Estimates for ideal, clean interfaces

| Formula | Method | Separation work [J/m2] |
|---|---|---|
| rhombohedral YI3(0001)/trigonal ZrSe2(0001) stack | ML-predicted r²SCAN+rVV10 | 0.2 |
| orthorhombic PbBr2(001)/tetragonal TlInSe2(100) stack | ML-predicted r²SCAN+rVV10 | 0.3 |